ML estimates for possibly hypothetical materials

C11H11NO4S in P-1 was studied in ML-r2SCAN+rVV10, where its electron effective mass equals 6.6 m_e.
Within ML-r2SCAN+U, MnGe2F11 in C2 is found to have an electron effective mass of 5.1 m_e.
Sr3H5Cl in Cmcm was studied in ML-r²SCAN, where its electron effective mass equals 0.76 m_e.
NaPH2 in C2/c was studied in ML-r2SCAN+rVV10, where its electron effective mass equals 0.50 m_e.
Mg3SBr7 in Cm was studied in ML-r2SCAN+U+rVV10, where its electron effective mass equals 7.0 m_e.
Within ML-r²SCAN, BaTe2O6 in P-6 is found to have an electron effective mass of 0.96 m_e.
Within ML-r2SCAN+rVV10, Ca2MgUS6 in P2_1/c is found to have an electron effective mass of 16.2 m_e.
Within ML-r²SCAN, SrSnGeO5 in C2/c is found to have an electron effective mass of 0.35 m_e.
Within ML-r2SCAN+rVV10, RbAgHfS3 in P2_1/m is found to have an electron effective mass of 0.83 m_e.
CsMgAlTl2Sn5S14 in I-42m was studied in ML-r2SCAN+rVV10, where its electron effective mass equals 0.92 m_e.
Within ML-r2SCAN+rVV10, MgIn2Se2I2 in R-3m is found to have an electron effective mass of 0.224 m_e.
Within ML-r²SCAN, BeCd3O4 in Imma is found to have an electron effective mass of 0.229 m_e.
Na5Ca2Tl5Cd3F30 in P-1 was studied in ML-r²SCAN, where its electron effective mass equals 0.70 m_e.
Within ML-r2SCAN+rVV10, AlTeAsO6 in P-1 is found to have an electron effective mass of 1.08 m_e.
Ra2CrSbO6 in Fm-3m was studied in ML-r2SCAN+U, where its electron effective mass equals 0.34 m_e.
Within ML-r²SCAN, K4Mg2SnSi in Amm2 is found to have an electron effective mass of 0.31 m_e.